ML-HSE06+D3 gives Na3Al2SiSnTe4 in I-42d a net magnetic moment of 0.00 μB/atom.
ML-r²SCAN gives Y₄NiAg₃ in P4/mmm, no. 123 a wavelength (dip in reflectance) of 470 nm.
ML-r2SCAN+rVV10 and r2SCAN gives ScAlTe₃ in Imm2, no. 44 a largest longitudinal d of 5 pC/N.
ML-r2SCAN+rVV10 predicts that CaYTe₂ in R3̄m, no. 166 has a lowest plasmon of 1 eV.
ML-r²SCAN gives PdTiI₆ in P3̄1c, no. 163 (for T = 300 K) a median free path (heat carriers) of 13 nm.
ML-r²SCAN predicts that CsTl₂MgF₅ in Immm, no. 71 has an ionic permittivity of 14.
ML-r²SCAN predicts that Sr2HfCo5Ag4Pt6 in P6/mmm has a permittivity at 633 nm (ε1) of -4.
ML-r2SCAN+U and HSE06 gives Pb₂CoTiO₅ in C2/m, no. 12 a total infrared intensity of 10871 km/mol.